Predictions of a model fitted to DFT for real and hypothetical materials (not calculations):

rhombohedral Pt5In3 (space group R3m), (11-20) surface
functional: ML-r²SCAN+rVV10
surface energy γ: 1.49 J m-2

Sr6Ca2YTe9 (space group P-3m1), (01-16) surface
functional: ML-r²SCAN+rVV10
surface energy γ: 0.54 J m-2

trigonal LaGa2Ge2 (space group P-3m1), (10-13) surface
functional: ML-DFT (r2SCAN)
surface energy γ: 0.63 J m-2

cubic MgScCo2 (space group Fm-3m), (311) surface
functional: ML-DFT (r2SCAN)
surface energy γ: 1.59 J m-2

tetragonal Gd2O2Te (gadolinium oxytelluride) (space group I4/mmm), (105) surface
functional: ML-DFT (r2SCAN)
surface energy γ: 0.83 J m-2

trigonal Ti3Ga5C4N5 (space group P3m1), (0001) surface
functional: ML-DFT (r2SCAN)
surface energy γ: 0.50 J m-2

orthorhombic Zr4Mn3NbZnIn3 (space group Imma), (112) surface
functional: ML-DFT-PBEsol
surface energy γ: 1.88 J m-2

monoclinic Ag2Al2SeS3 (space group C2), (11-1) surface
functional: ML-DFT (r2SCAN)
surface energy γ: 0.52 J m-2

tetragonal Ca5Au2Sb (space group I4/mcm), (101) surface
functional: ML-DFT (r2SCAN)
surface energy γ: 0.67 J m-2

trigonal Ga2O3 (gallium(III) oxide) (space group P3_121), (10-10) surface
functional: ML-DFT (r2SCAN)
surface energy γ: 1.31 J m-2

trigonal In5S6 (space group P-3m1), (0001) surface
functional: ML-DFT (r2SCAN)
surface energy γ: 0.05 J m-2

LaFeP (space group P4/nmm), (102) surface
functional: ML-r²SCAN+rVV10
surface energy γ: 1.23 J m-2